Formula & Symmetry & Theory & Remark & Predicted absorption threshold measured from the band-gap energy [eV] \\
\hline
SrCa2(PO4)2 & R-3m & ML-r2SCAN shifted to the HSE06 gap & - & 0.22 \\
Pr4O4Te3 & Amm2 & ML-r2SCAN shifted to the HSE06 gap + spin-orbit coupling & 4f levels left out & 0.21 \\